Estimated by a model fitted to DFT

Calculations on a complex of La in place of one Hf atom and a Ni interstitial in monoclinic HfO2 (P21/c) with ML-HSE06 yield a defect-pair binding energy for La_Hf(-1) + Ni_i(-2) → La_Hf–Ni_i(-3) of 0.09 eV.
With estimated HSE06, we obtain for the nearest-neighbour pair of Ga at a site normally held by Si and one Na atom in an interstitial position in 4H-SiC a binding energy (positive if they attract) (Fermi level at the conduction band's bottom) of 0.67 eV.
With ML-HSE06, we obtain for the N interstitial paired with the Cu_i defect at nearest-neighbour distance in beta-Ga2O3 a binding energy (positive if they attract) (Fermi level at mid-gap) of 0.31 eV.
With ML-estimated HSE06, we obtain for B replacing an Al atom next to a vacant O site in theta-Al2O3 a pair binding energy at total charge -1 of 0.29 eV.
With ML-estimated HSE06, we obtain for the Ge_Zn-Sc_Zn pair in ZnTe (F-43m) a complex binding energy for total charge -1 of 0.17 eV.
With ML-HSE06, we obtain for a nearest-neighbor pair of an In_Si substitution and C substituting for O in HfSiO4 (I41/amd) a binding energy with the Fermi level at the valence band's top of 2.75 eV.
Calculations on interstitial Cr paired with a F atom at an interstitial site in monoclinic ZrO2 (P21/c) with ML-estimated HSE06 yield a binding energy (positive if they attract) (Fermi level at mid-gap) of 0.76 eV.
Calculations on a complex of C substituting for Zr and S substituting for O in Hf0.5Zr0.5O2 in hafnia's polar orthorhombic form, with Hf and Zr in alternate (001) planes with estimated HSE06 yield a charge-conserving binding energy for C_Zr(-2) + S_O(0) → C_Zr–S_O(-2) of 2.02 eV.
With surrogate HSE06, we obtain for the Sc_Y-Fe_i pair in C-type Y2O3 a complex binding energy with E_F at the conduction band's bottom of 0.28 eV.
Calculations on the 1NN complex of the C-on-O substitution with one Be atom in place of a host Sn atom in rutile SnO2 (P42/mnm) with surrogate HSE06 yield an equilibrium binding energy at the valence band's top of 3.43 eV.
With ML-estimated HSE06, we obtain for the Li_i defect next to a single F interstitial in cubic Sc2O3 (Ia-3) a binding energy (positive if they attract) (between neutral defects) of 4.87 eV.
Calculations on the Li_In-Si_O pair in bixbyite In2O3 (Ia-3) with ML-predicted HSE06 yield a defect-pair binding energy for Li_In(-2) + Si_O(+6) → Li_In–Si_O(+4) of 5.71 eV.